Surrogate-model predictions

According to estimated r2SCAN+rVV10, P63/mmc Ti3SiC2(0001) on P-31c Ti6O(0001) has an ideal work of separation (W_sep) of 5.64 J/m^2.
At the estimated r2SCAN+rVV10 level, cubic NbC(100)/hexagonal La(0001) shows an ideal work of separation (W_sep) of 2.47 J/m^2.
At the estimated r2SCAN+rVV10 level, hexagonal Ti2GaN(0001)/tetragonal TiAl(001) shows an ideal work of separation (W_sep) of 4.47 J/m^2.
At the estimated r2SCAN+rVV10 level, tetragonal CuAl2(211)/rhombohedral Bi(01-12) shows an ideal work of separation (W_sep) of 1.13 J/m^2.
According to estimated r2SCAN+rVV10, a CuZn(110) coating on YF3(010) (remark: this method failed a lab check: a work of adhesion's change between two substrates) has a separation work of 0.32 J/m^2.
According to estimated r2SCAN+rVV10, hexagonal BN(0001)/tetragonal Sr4As2O(101) has an ideal work of separation (W_sep) of 0.4 J/m^2.
At the estimated r2SCAN+rVV10 level, P4/mmm TiAlN2(001) [rock salt (100)] on Cmcm VB(010) shows an ideal work of separation (W_sep) of 6.55 J/m^2.
At the estimated r2SCAN+rVV10 level, cubic FeNi3(100)/rhombohedral LaCuO3(01-12) shows an ideal work of separation (W_sep) of 4.38 J/m^2.
At the estimated r2SCAN+rVV10 level, rhombohedral NiS(02-21)/rhombohedral Bi2GeTe4(0001) (remark: this method failed a lab check: work of separation) shows an ideal work of separation (W_sep) of 0.34 J/m^2.
At the estimated r2SCAN+rVV10 level, cubic CaSe(100)/monoclinic BiSe2(100) shows an ideal work of separation (W_sep) of 0.51 J/m^2.
At the estimated r2SCAN+rVV10 level, cubic ScRh3(111)/trigonal Sb2Te(0001) shows an ideal work of separation (W_sep) of 2.16 J/m^2.
According to estimated r2SCAN+rVV10, P-31c Ti6O(10-10) on R-3 Mo3Te4(10-11) has an ideal work of separation (W_sep) of 2.68 J/m^2.
At the estimated r2SCAN+rVV10 level, an Au(001) coating on CdF2(111) (remark: this method failed a lab check: a work of adhesion's change between two substrates) shows a separation work of 0.63 J/m^2.
According to estimated r2SCAN+rVV10, hexagonal NiAs(10-10)/cubic BaF2(110) (remark: this method failed a lab check: work of separation) has an ideal work of separation (W_sep) of 0.25 J/m^2.
According to estimated r2SCAN+rVV10, hexagonal LaGa2(10-11)/orthorhombic LaYO3(110) (remark: this method failed a lab check: work of separation) has an ideal work of separation (W_sep) of 1.18 J/m^2.
According to estimated r2SCAN+rVV10, hexagonal WC(10-11)/orthorhombic GeS(100) (remark: this method failed a lab check: work of separation) has an ideal work of separation (W_sep) of 2.15 J/m^2.
According to estimated r2SCAN+rVV10, cubic Ra(110)/cubic Nb3Au(100) has an ideal work of separation (W_sep) of 1.83 J/m^2.
According to estimated r2SCAN+rVV10, hexagonal MoP(0001)/tetragonal CaHBr(001) (remark: this method failed a lab check: work of separation) has an ideal work of separation (W_sep) of 0.5 J/m^2.
At the estimated r2SCAN+rVV10 level, trigonal Ti6O(10-10)/hexagonal Ti2AlC(0001) shows an ideal work of separation (W_sep) of 3.75 J/m^2.
According to estimated r2SCAN+rVV10, hexagonal PtSn(10-10)/hexagonal Er(10-10) has an ideal work of separation (W_sep) of 3.18 J/m^2.
According to estimated r2SCAN+rVV10, orthorhombic CoAsS(120)/rhombohedral SrCN2(01-12) has an ideal work of separation (W_sep) of 0.62 J/m^2.
According to estimated r2SCAN+rVV10, hexagonal LaBr3(10-10)/tetragonal Ga2Te5(100) has an ideal work of separation (W_sep) of 0.23 J/m^2.
According to estimated r2SCAN+rVV10, Mo(110) on TiSi(110) (FeB structure) (remark: this method has passed no lab check, and failed one on pairs that react) has a separation work of 3.87 J/m^2.
At the estimated r2SCAN+rVV10 level, P63/mmc Ho(10-11) on R-3m RbDyO2(10-11) (remark: this method failed a lab check: work of separation) shows an ideal work of separation (W_sep) of 1.47 J/m^2.
According to estimated r2SCAN+rVV10, cubic Mg2Ge(111)/rhombohedral TlErS2(0001) has an ideal work of separation (W_sep) of 0.33 J/m^2.
According to estimated r2SCAN+rVV10, cubic Pd13Te3(111)/cubic YIr2(111) has an ideal work of separation (W_sep) of 3.79 J/m^2.
At the estimated r2SCAN+rVV10 level, C2/m SrBi2O4(100) on P4mm PbTiO3(100) shows an ideal work of separation (W_sep) of 0.65 J/m^2.
According to estimated r2SCAN+rVV10, cubic Cu3Au(100)/hexagonal V2GaC(0001) has an ideal work of separation (W_sep) of 4.54 J/m^2.
At the estimated r2SCAN+rVV10 level, tetragonal Ta2Se(001)/cubic NbO(100) shows an ideal work of separation (W_sep) of 1.38 J/m^2.
At the estimated r2SCAN+rVV10 level, hexagonal AuSn(0001)/hexagonal Y5Si3(0001) shows an ideal work of separation (W_sep) of 3.3 J/m^2.
At the estimated r2SCAN+rVV10 level, rhombohedral NiCl2(0001)/tetragonal SnF4(001) shows an ideal work of separation (W_sep) of 0.14 J/m^2.
At the estimated r2SCAN+rVV10 level, orthorhombic Ga(001)/cubic Rh2P(111) shows an ideal work of separation (W_sep) of 2.2 J/m^2.